# Machine-learning estimates for real and hypothetical materials (not simulated directly)

| compound | symmetry | case | theory | remark | (0/-) CTL above the VBM [eV] |
|---|---|---|---|---|---|
| tetragonal Ba2MgSn2O7 | P-421m | Sb substitutional on Sn (Sb_Sn) | ML-HSE06 | further charges may be stable | 3.65 |